# ML estimates for known or invented materials (not first-principles results)

* amorphous Sb24Se68S8: ML-r2SCAN+D3 (remark: a learned potential made the glass) predicted Eg excluding tail states 1.0 eV
* a-As₃₆Ge₁₄Se₃₁Te₁₉: ML-r2SCAN+D3 (remark: a learned potential made the glass) predicted Eg excluding tail states 1.3 eV
* a-Si₀.₉₂Mg₀.₀₈OxNy (N/(N+O) = 0.29): ML-HSE06 (remark: a learned potential made the glass) predicted gap with tail states 4.7 eV
* a-Ge₄₅Sb₅Te₅₀: ML-HSE06 (remark: a learned potential made the glass) predicted Eg excluding tail states 1.2 eV
* a-Si₀.₇₉Y₀.₂₁O₁.₈₉₅: ML-r²SCAN (remark: a learned potential made the glass) predicted gap with tail states 4.8 eV
* a-As₀.₅Se₀.₅: ML-r2SCAN+D3 (remark: a learned potential made the glass) predicted Eg excluding tail states 1.6 eV
* amorphous Si62Y20La18 oxide: ML-r²SCAN (remark: a learned potential made the glass) predicted gap with tail states 4.6 eV
* a-S₄₇Sb₃₅Se₁₈: ML-HSE06 (remark: a learned potential made the glass) predicted Eg excluding tail states 1.8 eV